Surrogate-model predictions for materials that may not exist:

Yb<sub>2</sub>Hf<sub>2</sub>O<sub>7</sub> (ytterbium hafnium oxide) (No. 12) | ML-HSE06 | estimated band gap 5.0 eV
CsLiTlI<sub>3</sub> (cesium lithium thallium iodide) (No. 11) | ML-r2SCAN+rVV10 | estimated band gap 3.5 eV
PdTe<sub>2</sub>/ML phosphorene junction | ML-r2SCAN+rVV10 | unrelaxed work of separation 0.3 J/m²
TlRuF<sub>6</sub> (thallium ruthenium fluoride) (No. 70) | ML-r2SCAN | bulk modulus 21 GPa
YPO<sub>4</sub> (No. 141), (Y_P + P_Y) defect complex, charge: 0 | ML-r2SCAN | energy to exchange two nearby atoms 7.7 eV
Rh(110)/ML BiOBr junction | ML-r2SCAN+rVV10 with HSE06 band edges (remark: this method failed a lab check) | electron barrier -0.4 eV
Zn<sub>7</sub>Si<sub>4</sub>TePtS<sub>7</sub> (No. 8) | ML-r2SCAN | hole mass 0.5 m_e
Al<sub>2</sub>HfLa<sub>4</sub>GeO<sub>12</sub> (No. 156) | ML-r2SCAN+rVV10 | bulk modulus 169 GPa
IrNi on amorphous SiO2 | ML-r2SCAN (remark: a learned potential made the glass; this method failed a lab check) | effective work function 4.6 eV
AlMn<sub>4</sub>GeC<sub>2</sub> (No. 187) | ML-r2SCAN | phonon-limited resistivity at 300 K 41 μΩ cm
Cd(0001) on V-ended V3Si(001) (A15 structure) | ML-r2SCAN+rVV10 (remark: this method failed a lab check) | work of separation 2.3 J/m²
HgLi<sub>2</sub>GeTe<sub>4</sub> (No. 121), temperature: 300 | ML-r2SCAN | mean lattice thermal conductivity with one isotope of each element at 300 K by the Boltzmann equation in r2SCAN 1.5 W/(m K)
Mg2SiS4 (Pnma), Si on Mg's site | ML-HSE06 (remark: further charges may be stable) | transition level above valence band (+1/0) 1.9 eV
MnAl<sub>7</sub>W<sub>12</sub>O<sub>48</sub> (manganese aluminum tungsten oxide) (No. 1) | ML-r2SCAN | bulk modulus 37 GPa
intermetallic LaYIr<sub>2</sub>Al (No. 44) | ML-r2SCAN | energy of formation -0.9 eV/atom
intermetallic Sc<sub>2</sub>RhIn<sub>3</sub> (No. 115) | ML-r2SCAN+rVV10 | bulk modulus 87 GPa
intermetallic MnPd<sub>8</sub> (No. 12) | ML-r2SCAN | shear modulus 56 GPa
YSi<sub>10</sub>Au<sub>3</sub>C<sub>12</sub> (No. 40) | ML-HSE06 | estimated band gap 0.9 eV
NH<sub>4</sub>CdBr<sub>3</sub> (No. 62) | ML-HSE06 | electronic permittivity 3.3
Sn(101)/ML BiOI junction | ML-r2SCAN+rVV10 | unrelaxed work of separation 0.3 J/m²
Cu2HgO4 (P42/mmc), (001) surface | ML-r2SCAN | ionization energy 6.2 eV
La5GaSn3 (P63/mcm) | ML-r2SCAN | plasma frequency 2.0 eV
(010) intermetallic Ni<sub>4</sub>CuGa surface (No. 12) | ML-r2SCAN | work function 4.7 eV
C<sub>18</sub>H<sub>15</sub>IO<sub>2</sub>S (No. 4) | ML-r2SCAN+rVV10 | hole mass 8 m_e
Th8C3O2 (C2/m), (20-1) surface | ML-r2SCAN | surface energy 1.0 J/m2
Li<sub>3</sub>TaTe<sub>4</sub> (lithium tantalum telluride) (No. 215) | ML-r2SCAN | mean lattice thermal conductivity with one isotope of each element at 300 K by the Boltzmann equation in r2SCAN 1.1 W/(m K)
KCoO<sub>2</sub> (potassium cobalt oxide) (No. 166), (0001) surface | ML-r2SCAN+U+rVV10 | ionization energy 1.7 eV
intermetallic MgRh<sub>5</sub> (No. 8) | ML-r2SCAN | bulk modulus 218 GPa
Tl(10-10)/ML PdS<sub>2</sub> junction | ML-r2SCAN+rVV10 | unrelaxed work of separation 0.5 J/m²
ZnO/Al<sub>0.9375</sub>Ga<sub>0.0625</sub>N heterojunction (substrate: Al<sub>0.0625</sub>Ga<sub>0.9375</sub>N(0001)) | ML-HSE06 with spin–orbit coupling (remark: this method failed a lab check) | hole barrier from the first layer into the second 0.6 eV
zircon-type ErPO<sub>4</sub>, Zr incorporated on the Er sublattice (Zr<sub>Er</sub>) | ML-r2SCAN with HSE06 band edges (remark: further charges may be stable; 4f levels left out) | transition level above valence band (+1/0) 5.2 eV
CuAu<sub>2</sub>F<sub>8</sub> (copper gold fluoride) (No. 14) | ML-r2SCAN | shear modulus 14 GPa